Estimates from a network trained on simulations for materials that may not exist

We ran ML-DFT (r2SCAN) on tetragonal YScIr₂Ga₄ (P4mm) and found that its ferromagnetic stabilization energy relative to the lowest competing magnetic order is 0 meV per magnetic atom.

When monoclinic K₂CeYSe₄ (P2/m) is calculated with ML-r²SCAN+rVV10, the predicted minimum direct band gap with spin-orbit coupling is 0.84 eV.

When hexagonal Zr₂CSe (P6₃/mmc) is calculated with ML-DFT (r2SCAN), the luminous transmittance T_lum for a 10 nm thin film is 40.6 %.

When Mn2Al12FeCo10 (I-42d) is calculated with ML-DFT (r2SCAN), the formation energy per atom including spin-orbit coupling is -0.38 eV atom⁻¹.